Machine-learning estimates, not calculations

tetragonal TaAs(001) deposited on rhombohedral LaCuO2(11-20) by ML-predicted r2SCAN+rVV10 (remark: this method failed a lab check: work of separation) -> work of separation 1.65 J/m²
cubic GaAs(110) deposited on tetragonal AgAlS2(103) by ML-predicted r2SCAN+rVV10 -> work of separation 0.72 J/m²
bcc W(110) deposited on chalcopyrite CaGeN2(100) by ML-predicted r2SCAN+rVV10 (remark: this method failed a lab check: work of separation) -> work of separation 4.16 J/m²
antiperovskite Sr3BiN(110) deposited on monoclinic Lu2WO6(001) by ML-predicted r2SCAN+rVV10 -> work of separation 1.68 J/m²
wurtzite CuI(10-10) deposited on cubic InP(111)B by ML-predicted r2SCAN+rVV10 -> work of separation 0.52 J/m²
rhombohedral BaSiF6(10-10) deposited on tetragonal ZnP2(001) by ML-predicted r2SCAN+rVV10 -> work of separation 0.43 J/m²
tetragonal SnO2(110) deposited on anti-Ruddlesden–Popper Ca4Bi2O(001) by ML-predicted r2SCAN+rVV10 -> work of separation 1.27 J/m²
tetragonal HfSiS(001) deposited on orthorhombic PdSi(011) by ML-predicted r2SCAN+rVV10 -> work of separation 0.68 J/m²